Surrogate-model predictions (not calculations).

compound  symmetry  system  method  remark  result
La4Mn12Al3InN16  P42/m  (121) surface  ML-r²SCAN+rVV10  -  work function 3.38 eV
orthorhombic HfSn3O8  Immm  -  ML-r2SCAN meta-GGA  -  ΔH_f -2.34 eV per atom
cubic CdTi4O8  F-43m  -  ML-HSE06 hybrid DFT  -  predicted E_gap 0.89 eV
orthorhombic CdZn4Te4Se  Imm2  Li dopant on a Cd site (Li_Cd)  ML-r²SCAN+rVV10 with HSE06 band edges  further charges may be stable  (0/-1) thermodynamic transition level above the valence band edge 0.04 eV
a-Ge9Se91  -  -  an ML model of a learned potential  -  mass density (ρ) 4.02 g/cm3
monoclinic NaAlSe2  Cc  -  ML-r²SCAN+rVV10  -  valence-band hole effective mass 1.36 m0
YAg2  I4/mmm  (110) surface  ML-r2SCAN meta-GGA  -  work function 3.65 eV
Ir3C  Pnma  neutral C vacancy, C-rich  ML-r2SCAN meta-GGA  -  defect formation energy -0.20 eV
ZnO/In0.3125Ga0.6875N on ZnO(0001)  -  -  ML-HSE06 + spin-orbit coupling  this method failed a lab check  valence band discontinuity ΔE_v (positive if higher in ZnO) -0.24 eV
AgGeTaO5  P21/c  -  ML-r2SCAN meta-GGA  without LO-TO splitting  ω_max(Γ) 963 cm^-1
tetragonal Sc2Te2Cu2AlZn  P-4m2  Cu/Zn site exchange, charge: 0  ML-r2SCAN meta-GGA  -  E_f (close antisite pair) -0.01 eV
monoclinic Y3In3Sb2O14  C2/m  -  ML-r2SCAN meta-GGA  -  incompressibility 177 GPa
PdGa5/AlN(0001) stack  -  -  ML-r2SCAN meta-GGA  -  interface energy 1.47 J/m2
monoclinic Nb2SiO5  C2/c  -  ML-r2SCAN meta-GGA  -  electron effective mass m* 2.39 m0
largely disordered SrZr on amorphous Al2O3 with 7 O/nm² between them  -  -  ML-r2SCAN meta-GGA  a learned potential made the glass; this method failed a lab check  effective work function of the metal on the dielectric 3.05 eV
Y6GaCu5Si9  Pbca  -  ML-r2SCAN meta-GGA  -  incompressibility 106 GPa